# Machine-learning estimates for real and hypothetical materials

ordered Ta₀.₅Nb₀.₅Si₂ (space group #180), Nb–Si antisite pair, charge: 0; ML-r2SCAN meta-GGA; antisite pair formation energy (nearby sites): 4.41 eV
CaCl₃Na (space group #45); ML-r2SCAN+rVV10; rigidity modulus: 10.4 GPa
1L-SnS supported on TaSe₂; ML-r2SCAN+rVV10; W_ad (unrelaxed): 0.38 J/m2
monolayer MoSSe (Se side down) on Cd(10-10); ML-r2SCAN+rVV10; W_ad (unrelaxed): 0.43 J/m2
Gd₄K₄S₃SeTe₄ (space group #2); ML-r2SCAN+rVV10; conduction-band effective mass: 0.96 m_e
KTiTaO5 (space group Pnma), (010) surface; ML-r2SCAN meta-GGA; specific surface energy: 0.49 J/m2
amorphous GaGeAsTe (atomic ratio Ga:Ge:As:Te = 9:17:17:57); ML-r2SCAN+D3 (remark: a learned potential made the glass); E_form: 0.01 eV atom⁻¹
junction between La₀.₅Y₀.₅Al₀.₂₅In₀.₇₅O₃ and KTaₓNb₁₋ₓO₃ (x = 0.75) grown on LSAT(001); an ML model of a dielectric-dependent hybrid with spin–orbit coupling (remark: this method failed a lab check); E_v(first layer) - E_v(second layer): 0.32 eV
MgZr6ZnGe2N12 (space group Cmcm); ML-r2SCAN meta-GGA; enthalpy of formation: -1.23 eV atom⁻¹
Bi₂LaS₂SbSe₄ (space group #160), at 300 kelvin; ML-r2SCAN+rVV10; lattice thermal conductivity κ_pure of isotopically pure material: 1.35 W m-1 K-1
Ga₂HfN₅Ta (space group #33); ML-TASK; estimated bandgap energy: 2.33 eV
MgNiS₂ (space group #166); ML-r2SCAN, quasi-harmonic to first order; average linear CTE at 300 K (r2SCAN): 13.8 ppm/°C
Sr2CuO2Br (space group R-3m), interstitial H; ML-HSE06 hybrid DFT (remark: further charges may be stable); (0/-) thermodynamic transition level above the valence band edge: 2.75 eV
InGaAs₂ (100) [P-4m2] [zincblende (110)] covered by BeO (10-10) [P6₃mc]; ML-r2SCAN+rVV10 (remark: this method failed a lab check); work of separation: 0.44 J/m2
MgNi₄O₈ (space group #166), (01-12) face; ML-r2SCAN+U; E_vac − E_VBM: 6.67 eV
amorphous Sn₁₄.₇Ge₁₀.₃Te₈.₃O₆₆.₇; ML-r2SCAN+rVV10 (remark: a learned potential made the glass); mass density (ρ): 5.50 g/cm^3
As₃CsGa₄Se₂ (space group #115); ML-r2SCAN meta-GGA; high-frequency dielectric constant ε_∞ (r2SCAN): 8.5
LuMg (100) [Pm-3m] covered by CdGeAs₂ (110) [I-42d]; ML-r2SCAN+rVV10 (remark: this method failed a lab check); work of separation: 2.93 J/m2
KRb7Zr4W12O48 (space group P21); ML-DD-RSH-CAM with spin-orbit coupling; estimated bandgap energy: 7.16 eV
AlLa₃Se₆ (space group #36), (110) face; ML-r2SCAN+rVV10; E_vac − E_VBM: 5.05 eV
Al₅BiP₄ (space group #33); ML-r2SCAN+rVV10 (remark: without LO-TO splitting); highest optical phonon frequency at Γ: 470 cm^-1
Cl₁₄Lu₃Sc₃SeTe (space group #156); ML-r2SCAN+rVV10; hole eff. mass: 4.3 m_e
cubic perovskite-structured KMgF₃ (110)/Cd (0001) interface; ML-r2SCAN+rVV10 with HSE06 band edges; n-SBH: 3.06 eV
AsCs₈GeS₃₅TaTi₁₁Zr₃ (space group #1); ML-G0W0 with spin-orbit coupling; estimated bandgap energy: 1.98 eV